Surrogate-model predictions for materials that may not exist (not first-principles results)

Formula & Symmetry & Method & Result \\
\hline
Hg2Na2PoO6 & C2/m & ML-B3LYP & optical dielectric constant 3.66 \\
Ni2Lu2O7 & Imma & ML-r2SCAN & optical dielectric constant 10.6 \\
CaFe2P4O14 & P-1 & ML-r2SCAN+U and HSE06 & optical dielectric constant 3.03 \\
VNaSiB5 & Pmn2_1 & ML-r2SCAN & clamped-ion permittivity ε_∞ computed with the r2SCAN functional 13.6 \\
Ba2Ca3SeS4 & I4/mmm & ML-r2SCAN & optical dielectric constant 4.66 \\
Th3Li2Cs4P6 & P-1 & ML-r2SCANh & optical dielectric constant 6.53 \\
sodium digermanate (Na2Ge2O5) & P2_1 & ML-r2SCAN & optical dielectric constant 2.63 \\
CsYSe2O6 & Pa-3 & ML-HSE06 & optical dielectric constant 2.96 \\
UTl2Te2O8 & P-1 & ML-HSE06 & optical dielectric constant 4.14 \\
Sr4ZnSe5 & Pbam & ML-r2SCAN and r2SCAN+rVV10 & optical dielectric constant 5.14 \\
MgPdF6 & R-3 & ML-r2SCAN and HSE06 & optical dielectric constant 2.64 \\
Os2OBr8 & C2/m & ML-r2SCAN & optical dielectric constant 7.94 \\
PbSi3O8 & P3_221 & ML-r2SCAN & clamped-ion permittivity ε_∞ computed with the r2SCAN functional 2.91 \\
diyttrium trisulfide (Y2S3) & Pnma & ML-r2SCAN and r2SCAN+rVV10 & optical dielectric constant 7.01 \\
K2LiWS4 & Fddd & ML-HSE06 & optical dielectric constant 3.92 \\
Ba2CrCuO6 & I4/mmm & ML-r2SCAN+U and PBEsol+U & optical dielectric constant 10.5 \\
GeLuHO2 & Imma & ML-r2SCAN & clamped-ion permittivity ε_∞ computed with the r2SCAN functional 5.53 \\
NbCaF7 & P2_1/m & ML-PBE0 & optical dielectric constant 2.35 \\
Ga3LiP2Te2 & P-4m2 & ML-r2SCAN & clamped-ion permittivity ε_∞ computed with the r2SCAN functional 8.4 \\
YLiSiAsS3 & P-42_1m & ML-r2SCAN & clamped-ion permittivity ε_∞ computed with the r2SCAN functional 6.79 \\
Pa4V4SiGe3O28 & Cmcm & ML-r2SCAN & clamped-ion permittivity ε_∞ computed with the r2SCAN functional 3.89 \\
LaSr2AsO6 & P2_1/c & ML-HSE06 & optical dielectric constant 3.72 \\
PtMgO3 & C2/m & ML-r2SCANh & optical dielectric constant 4.90 \\
AlScAg2S4 & I-4 & ML-r2SCAN and r2SCAN+rVV10 & optical dielectric constant 5.64 \\
Pt2SeS & P-4m2 & ML-r2SCANh & optical dielectric constant 11.4 \\
BaMg(TeO3)2 & R-3 & ML-r2SCAN & clamped-ion permittivity ε_∞ computed with the r2SCAN functional 3.58 \\
Ag2FeGeS4 & Pm & ML-r2SCAN and PBEsol+U & optical dielectric constant 9.1 \\
K3Al2As3 & P21/m & ML-HSE06 & optical dielectric constant 6.08 \\
Hf2GeO6 & C2/c & ML-r2SCAN and HSE06 & optical dielectric constant 3.88 \\
AcAlSeO6 & P1 & ML-r2SCAN & optical dielectric constant 3.40 \\
TiAl4O8 & Cmc2_1 & ML-PBE0 & optical dielectric constant 3.14 \\
V2In6PtO9 & Fm-3m & ML-r2SCAN & clamped-ion permittivity ε_∞ computed with the r2SCAN functional 7.72 \\